For comparison, GeO3 has an ML-estimated thermal conductivity of 27.7 W/(m K).
Caption: CsH5N2 unit cell. ML-estimated thermal conductivity: 2.0 W/m·K.
The ML-estimated thermal conductivity of the sodium lutetium thallium telluride Na3Lu2Tl3Te6 equals 0.68 W m⁻¹ K⁻¹.
Bear in mind that BeSiP2 has an ML-estimated thermal conductivity κ of 35.4 W/(m K).
Likewise, the aluminum gallium antimonide Al0.13Ga0.87Sb possesses an ML-estimated room-temperature thermal conductivity of 12.9 W/m·K.